Crystal, Symmetry, Functional, Remark, Highest Γ-point phonon frequency [cm^-1]
MnP2O7, P-1, ML-r²SCAN+U, without LO-TO splitting, 1229